Estimated by a model fitted to DFT

When Fm-3m Al(111) on Fm-3m Ni(100) is calculated with ML-r2SCAN+rVV10, the interfacial work of separation is 4.72 J m-2.

We ran ML-r2SCAN+rVV10 on Pnma YScO3(110) on Pbcm TlF(100) and found that its interfacial work of separation is 0.65 J m-2.

When CaSe(100) (Fm-3m) on LaOCl(001) (P4/nmm) is calculated with ML-r2SCAN+rVV10, the interfacial work of separation is 0.75 J m-2.

We ran ML-r2SCAN+rVV10 on I-42d SiO2(001) on Fm-3m SrSe(100) and found that its interfacial work of separation is 1.09 J m-2.

We ran ML-r2SCAN+rVV10 on MoO2(100) (P42/mnm) on Ti2AlN(10-10) (P63/mmc) and found that its interfacial work of separation is 2.01 J m-2.

We ran ML-r2SCAN+rVV10 on NbFeSb(110) (F-43m) on GaSb(100) (F-43m) and found that its interfacial work of separation is 1.83 J m-2.

We ran ML-r2SCAN+rVV10 on Pt(001) on Ta2B(101) (CuAl2 structure) (remark: this method has passed no lab check, and failed one on pairs that react) and found that its interfacial work of separation is 5.97 J m-2.

We ran ML-r2SCAN+rVV10 on CuSbS2(001) (Pnma) on MoO3(100) (Pnma) and found that its interfacial work of separation is 0.4 J m-2.

When InN(0001)B (P63mc) on HfO2(101) (P42/nmc) is calculated with ML-r2SCAN+rVV10, the interfacial work of separation is 2.73 J m-2.

When Ti5Si3(10-10) (P63/mcm) on LaN(100) (Fm-3m) is calculated with ML-r2SCAN+rVV10 (remark: this method failed a lab check: work of separation), the interfacial work of separation is 2.58 J m-2.

We ran ML-r2SCAN+rVV10 on Fm-3m Pt(111) on Aem2 Ta3S2(010) and found that its interfacial work of separation is 1.46 J m-2.

When Ir(111) (Fm-3m) on Ag(111) (Fm-3m) is calculated with ML-r2SCAN+rVV10, the interfacial work of separation is 3.24 J m-2.

We ran ML-r2SCAN+rVV10 on P4/mmm CuAu(110) on Fm-3m Ir(110) and found that its interfacial work of separation is 4.06 J m-2.

When ZrTe3(001) (P21/m) on LaRh2(100) (Fd-3m) is calculated with ML-r2SCAN+rVV10, the interfacial work of separation is 1.76 J m-2.

When Ti2AlN(0001) (P63/mmc) on Na2S(111) (Fm-3m) is calculated with ML-r2SCAN+rVV10 (remark: this method failed a lab check: work of separation), the interfacial work of separation is 0.67 J m-2.

When Pm-3m ScAl3(110) on P63/mmc Ti3Al(20-21) is calculated with ML-r2SCAN+rVV10, the interfacial work of separation is 3.06 J m-2.

When NbPd3(001) (I4/mmm) on Fe3Al(100) (Fm-3m) is calculated with ML-r2SCAN+rVV10, the interfacial work of separation is 5.33 J m-2.

We ran ML-r2SCAN+rVV10 on FePt(101) (P4/mmm) on NbGa3(001) (I4/mmm) and found that its interfacial work of separation is 3.71 J m-2.

When C2/m TaAs2(20-1) on Pm-3n Mo3Si(110) is calculated with ML-r2SCAN+rVV10, the interfacial work of separation is 3.47 J m-2.

When GaP(111)A (F-43m) on GaAs(111)B (F-43m) is calculated with ML-r2SCAN+rVV10, the interfacial work of separation is 2.61 J m-2.

We ran ML-r2SCAN+rVV10 on Pt(111) (Fm-3m) on YGe(010) (Cmcm) and found that its interfacial work of separation is 3.78 J m-2.

We ran ML-r2SCAN+rVV10 on LaCu2(10-11) (P6/mmm) on TmMg(110) (Pm-3m) and found that its interfacial work of separation is 2.25 J m-2.

When K(110) deposited on Zr-terminated SrZrO3(010) is calculated with ML-r2SCAN+rVV10 (remark: this method failed a lab check: a work of adhesion's change between two substrates), the interfacial work of separation is 0.64 J m-2.

When Pm-3m ZrIr3(111) on Pnma Ni2Si(001) is calculated with ML-r2SCAN+rVV10, the interfacial work of separation is 4.65 J m-2.

When R-3m Bi2Te2Se(0001) on P-3m1 SrMg2Sb2(0001) is calculated with ML-r2SCAN+rVV10, the interfacial work of separation is 0.36 J m-2.

When P-3m1 BaMg2As2(0001) on F-43m BeS(111)B is calculated with ML-r2SCAN+rVV10, the interfacial work of separation is 0.87 J m-2.

When W(110) on LaInO3(001) (orthorhombic perovskite structure) is calculated with ML-r2SCAN+rVV10 (remark: this method failed a lab check: a work of adhesion's change between two substrates), the interfacial work of separation is 2.75 J m-2.

When Fm-3m Co(110) on P63/mmc Ti2InN(0001) is calculated with ML-r2SCAN+rVV10, the interfacial work of separation is 4.75 J m-2.

We ran ML-r2SCAN+rVV10 on I4/mmm MoSi2(110) on Fd-3m Pd13Te3(111) and found that its interfacial work of separation is 3.53 J m-2.

When MgH2(110) (P42/mnm) on Ba2HfS4(110) (I4/mmm) is calculated with ML-r2SCAN+rVV10, the interfacial work of separation is 0.78 J m-2.

We ran ML-r2SCAN+rVV10 on Im-3m Cr(111) on R-3m Bi2Se3(0001) (remark: this method failed a lab check: work of separation) and found that its interfacial work of separation is 2.26 J m-2.

We ran ML-r2SCAN+rVV10 on SrH2(011) (Pnma) on CsN3(100) (I4/mcm) and found that its interfacial work of separation is 0.76 J m-2.